Estimates from a network trained on simulations for materials that may not exist (not calculations):

We ran ML-r²SCAN on Hg3Ga4CdBr15F5 (C2/c, no. 15) and found that its m_h* is 6.4 m_e. We ran ML-r²SCAN on Ga2Bi3Te4Pd9Rh3 (Cmcm) and found that its B_0 is 100 GPa. When crystalline MoOs on amorphous ZrO2 is calculated with ML-r²SCAN (remark: a learned potential made the glass; this method failed a lab check), the effective workfunction Φ_eff is 4.21 eV. We ran ML-r2SCAN with HSE06 band edges on AlSb(001) covered by TiAl2 (remark: this method failed a lab check) and found that its n-type barrier height is 0.91 eV. When amorphous Te82La18 oxide is calculated with ML-r2SCAN+rVV10 (remark: a learned potential made the glass), the Young's modulus is 44.0 GPa. When GeBr2Cl2 (F-43m, no. 216) is calculated with ML-r²SCAN, the B_0 is 8.0 GPa. We ran ML-r²SCAN on the (012) surface of C14H13NO6 (P-1) (from the bulk band edges) and found that its ionization potential (IP) is 5.87 eV. We ran ML-r2SCAN on a learned potential's paths on lead vacancy migration in lead zirconate titanate 50/50 (I4mm, no. 107) (ion charge: 2, path: the easiest) and found that its migration energy ΔE_m is 2.68 eV. When Ho2HSn6 (Amm2) is calculated with ML-r²SCAN, the ρ(300 K) is 30.4 micro-ohm cm. When GaErZn2O4 (P21/c, no. 14) (evaluated at temperature T = 300 K) is calculated with ML-r²SCAN, the phonon thermal conductivity of the isotopically pure crystal is 3.7 W/m-K. We ran ML-r2SCAN+rVV10 on PuKS2 (R-3m, no. 166) and found that its formation energy is -1.98 eV per atom. We ran ML-GGA-PBEsol on the nickel beryllide (112) surface (Cmcm, no. 63) and found that its work function is 5.02 eV. We ran ML-HSE06+SOC on the Al0.5Ga0.5N–Mg0.0625Cd0.25Zn0.6875O heterointerface, strained to GaN (0001) (remark: this method failed a lab check) and found that its VBM of Al0.5Ga0.5N relative to Mg0.0625Cd0.25Zn0.6875O is -0.45 eV. When amorphous Zr60Y40 oxynitride with 27% N is calculated with ML-r2SCAN+rVV10 (remark: a learned potential made the glass), the Young's modulus is 129 GPa. We ran ML-r2SCAN+rVV10 with HSE06 band edges on the orthorhombic BaAg2(011)/tetragonal LaOF(001) interface (remark: this method failed a lab check) and found that its n-type barrier height is 2.25 eV. When Be3PON3 (Cmc21, no. 36) is calculated with ML-GW (G0W0@r2SCAN), the estimated E_gap is 7.86 eV. We ran ML-r2SCAN+rVV10 on Np2PaK2S6 (C2/m, no. 12) and found that its electron band mass is 1.57 m_e. We ran ML-r2SCAN with HSE06's shift on a-Bi0.67Te0.33O1.67 (remark: a learned potential made the glass; this method failed a lab check) and found that its estimated band gap energy by the Tauc method is 3.35 eV. When a gallium-on-lanthanum antisite in GaLa3O6 (R-3, no. 148) is calculated with ML-r2SCAN with HSE06 band edges (remark: further charges may be stable), the charge-state transition level (0/1+) referenced to the VBM is 1.13 eV. We ran ML-r2SCAN+rVV10 on amorphous Se79Co21 oxynitride with 23% N (remark: a learned potential made the glass) and found that its density ρ is 4.28 g/cm3. When B and Cu on each other's sites in CuBSe2 (I-42d) (charge: 0) is calculated with ML-r²SCAN, the energy required to interchange two atoms on nearby lattice sites is 2.27 eV. We ran ML-r²SCAN on a neutral O vacancy in Mg2ZnO3 (Immm) (O-rich) and found that its E_f is 5.74 eV. We ran ML-r²SCAN on amorphous Si55Mg31B14 oxide (remark: a learned potential made the glass) and found that its DC dielectric constant is 5.57. We ran ML-r²SCAN on Tl2Se3O12 (R-3c, no. 167) (remark: without LO-TO splitting) and found that its ω_max(Γ) is 970 cm⁻¹.